{"formula": "tetragonal ZnPt₅Pd₄", "sg": "P4/mmm", "xc": "ML-r2SCAN meta-GGA", "ε2 at 2 eV excluding the intraband (Drude) term": 18.7}
{"formula": "TaMoCN", "sg": "Pmm2", "xc": "ML-r2SCAN meta-GGA", "ε2 at 2 eV excluding the intraband (Drude) term": 15.0}
{"formula": "rhombohedral Fe₆MnLuB₄C", "sg": "R3m", "xc": "ML-r2SCAN meta-GGA", "ε2 at 2 eV excluding the intraband (Drude) term": 21.9}
{"formula": "tetragonal Zn₃Ni", "sg": "P-4m2", "xc": "ML-r2SCAN meta-GGA", "ε2 at 2 eV excluding the intraband (Drude) term": 15.7}
{"formula": "Sr8Ga4Si9Ge3", "sg": "Cm", "xc": "ML-r2SCAN meta-GGA", "ε2 at 2 eV excluding the intraband (Drude) term": 13.2}
{"formula": "orthorhombic Sn₃Cu₂Sr₂", "sg": "Cmcm", "xc": "ML-r2SCAN meta-GGA", "ε2 at 2 eV excluding the intraband (Drude) term": 18.6}
{"formula": "Nb2Pt", "sg": "Fd-3m", "xc": "ML-r2SCAN meta-GGA", "ε2 at 2 eV excluding the intraband (Drude) term": 31.4}
{"formula": "hexagonal Ti₃Se₄", "sg": "P6₃/m", "xc": "ML-r2SCAN meta-GGA", "ε2 at 2 eV excluding the intraband (Drude) term": 7.1}
{"formula": "LaNiBOsRh", "sg": "P-6m2", "xc": "ML-r2SCAN meta-GGA", "ε2 at 2 eV excluding the intraband (Drude) term": 24.0}
{"formula": "rhombohedral SnY₂P", "sg": "R-3m", "xc": "ML-r2SCAN+rVV10", "ε2 at 2 eV excluding the intraband (Drude) term": 12.0}
{"formula": "orthorhombic Ga₄PtNiSc₂", "sg": "Amm2", "xc": "ML-r2SCAN meta-GGA", "ε2 at 2 eV excluding the intraband (Drude) term": 20.2}
{"formula": "CoZn2Ga", "sg": "Cmmm", "xc": "ML-r2SCAN meta-GGA", "ε2 at 2 eV excluding the intraband (Drude) term": 23.2}